Machine-learning estimates, not calculations

[surrogate HSE06] alpha-quartz SiO2 in P3221, substitutional Zn on the Si site next to one Hf atom in place of a host Si atom (remark: shallow levels aren't counted): -1/-2 charge-state transition energy above the VBM = 3.13 eV
[ML-predicted HSE06] polar orthorhombic HfO2, nearest-neighbor pair of titanium at a hafnium site and molybdenum in place of one hafnium atom: complex binding energy, Mo_Hf(-4) + Ti_Hf(-2) → Mo_Hf–Ti_Hf(-6) = -0.91 eV
[surrogate HSE06] monoclinic ZrO2 in P21/c, interstitial Cu atom immediately neighbouring Nb substituting for Zr: binding energy, neutral complex from neutral partners = 0.94 eV
[estimated HSE06] hexagonal La2O3, Cl_i interstitial next to interstitial manganese (remark: shallow levels aren't counted): +5/+4 thermodynamic level below the CBM = 4.08 eV
[ML-predicted HSE06] wurtzite AlN, Sc_Al substitutional defect adjacent to Zr substituting for Al: binding energy (positive if they attract) (between neutral defects) = 0.35 eV
[estimated HSE06] alpha-GaN, Sc on Ga's site next to interstitial Mn: binding energy (positive if they attract) (Sc_Ga(0) + Mn_i(0) → Sc_Ga–Mn_i(0)) = 0.35 eV
[estimated HSE06] diamond, O at a C site paired with interstitial C: binding energy with the Fermi level at mid-gap = 5.34 eV
[ML-predicted HSE06] bixbyite In2O3 in Ia-3, nearest-neighbour pair of an empty In lattice site and the S-on-O substitution (remark: shallow levels aren't counted): thermodynamic +1/-1 level above the valence band = 2.4 eV
[estimated HSE06] 3C-SiC in F-43m, As on Si's site next to Y on Si's site: energy released by the reaction As_Si(+1) + Y_Si(-1) → As_Si–Y_Si(0) = 0.47 eV
[estimated HSE06] cuprite Cu2O, Mg at a site normally held by Cu as a nearest neighbour of the F_O substitutional defect: charge-neutral pair binding energy = 1.75 eV
[ML-estimated r2SCAN] MgO in Fm-3m, interstitial S diffusion, rock-salt, charge -2: diffusion barrier = 1.86 eV
[estimated HSE06] quartz-type GeO2, nearest-neighbor pair of a nickel interstitial and silicon at a germanium site (remark: shallow levels aren't counted): thermodynamic charge transition level (+1/0) from the valence band = 2.83 eV
[estimated HSE06] rutile TiO2, extra Mn atom between lattice sites with substitutional Y on the Ti site as its nearest neighbour (remark: shallow levels aren't counted): transition level above valence band (+2/+1) = 1.61 eV
[ML-estimated r2SCAN] TaC, H on C moving with a neighbouring V_C, rock-salt: rate-limiting migration barrier = 2.48 eV
[estimated HSE06] crystalline InGaZnO4, with Ga and Zn ordered in rows, Li_Zn substitution beside As substituting for O: binding energy (positive if they attract) (Fermi level at the conduction band's bottom) = -0.44 eV
[ML-r2SCAN] Y2O3 in Ia-3, chlorine hopping via vacancies, bixbyite, on O's site, paired with a vacancy of O, charge +3: migration barrier = 1.55 eV
[ML-HSE06] theta-Al2O3, nearest-neighbor pair of an O vacancy and a Se atom occupying an O site (remark: shallow levels aren't counted): +4/+3 thermodynamic level (from VBM) = 0.08 eV
[ML-predicted HSE06] 2H-WSe2, Al atom occupying a W site paired with B on the W site: energy gain upon Al_W(-1) + B_W(0) → Al_W–B_W(-1) = 0.58 eV
[estimated HSE06] zinc-blende AlAs in F-43m, missing aluminum atom paired with interstitial lithium (remark: shallow levels aren't counted): -1/-2 level relative to the VBM = 0.73 eV
[surrogate HSE06] zinc-blende CdTe, F substituting for Te paired with the Ga_Cd substitutional defect at nearest-neighbour distance (remark: shallow levels aren't counted): transition level below conduction band (+2/0) = 0.44 eV
[surrogate HSE06] h-BN, interstitial Ni atom adjacent to the Be-on-B substitution: binding energy in the neutral charge state = 3.64 eV
[estimated HSE06] Hf0.5Zr0.5O2 in hafnia's polar orthorhombic form, with Hf and Zr in alternate (001) planes, Be on Zr's site next to Ga on Zr's site (remark: shallow levels aren't counted): transition level below conduction band (-1/-3) = 3.83 eV
[estimated HSE06] silicon, Pd on Si's site next to interstitial Mn: Fermi-level-dependent binding energy at the conduction band's bottom = 1.43 eV
[ML-HSE06] GaAs, W atom at an interstitial site [+2], zinc-blende: diffusion barrier = 1.42 eV
[ML-HSE06] wurtzite BeO, complex of C substituting for O and interstitial N (remark: shallow levels aren't counted): transition level above valence band (0/-1) = 4.54 eV
[surrogate HSE06] germanium, Bi occupying one Ge site next to one N atom in place of a host Ge atom: complex binding energy, Bi_Ge(+1) + N_Ge(-1) → Bi_Ge–N_Ge(0) = 1.32 eV
[surrogate HSE06] cassiterite (SnO2), complex of Be substituting for Sn and a La_Sn substitution: pair binding energy for a Fermi level at mid-gap = 1.09 eV
[estimated HSE06] zinc-blende InP, substitutional arsenic on the indium sublattice next to substitutional potassium on the indium sublattice: complex binding energy for total charge -1 = 1.01 eV
[ML-estimated HSE06] zinc-blende GaSb in F-43m, C_Sb-Te_Sb complex: Fermi-level-dependent binding energy at the conduction band's bottom = 0.25 eV
[surrogate HSE06] ceria (CeO2), complex of an interstitial hydrogen atom and an interstitial vanadium atom (remark: shallow levels aren't counted): transition level above valence band (+3/+2) = 2.38 eV
[surrogate HSE06] Si2N2O in Cmc21, first-neighbour pair formed by P on the O sublattice and Ge occupying one Si site: binding energy (positive if they attract) (between neutral defects) = 0.56 eV
[ML-estimated HSE06] zinc-blende ZnS in F-43m, single Al atom replacing Zn with interstitial Mn as its nearest neighbour: binding energy (positive if they attract) (Fermi level at mid-gap) = -0.34 eV